Estimated by a model fitted to DFT

When P63/mmc Hf(10-10) on P63/mmc SrIn2P2(0001) is calculated with surrogate r2SCAN+rVV10 (remark: this method failed a lab check: work of separation), the work of separation per unit area is 2.68 J/m^2.

When the barium sulfide (100)/calcium fluoride (111) interface is calculated with surrogate r2SCAN+rVV10, the work of separation per unit area is 0.39 J/m^2.

We ran surrogate r2SCAN+rVV10 on the HoMg(100)/Sc4C3(110) interface (remark: this method failed a lab check: work of separation) and found that its work of separation per unit area is 2.55 J/m^2.

When Pm-3m ScPt3(110) on R-3m KYS2(10-14) is calculated with surrogate r2SCAN+rVV10 (remark: this method failed a lab check: work of separation), the work of separation per unit area is 1.85 J/m^2.

We ran surrogate r2SCAN+rVV10 on the magnesium diboride (0001)/hafnium nitride (100) interface and found that its work of separation per unit area is 3.87 J/m^2.

We ran surrogate r2SCAN+rVV10 on the bismuth dioxide (100)/BST50(100) [perovskite (110)] interface and found that its work of separation per unit area is 0.79 J/m^2.

We ran surrogate r2SCAN+rVV10 on the Nb5Ge3(110)/MnIr(110) interface and found that its work of separation per unit area is 4.31 J/m^2.

We ran surrogate r2SCAN+rVV10 on the Pd2Ge(10-10)/PaIr3(111) interface and found that its work of separation per unit area is 3.48 J/m^2.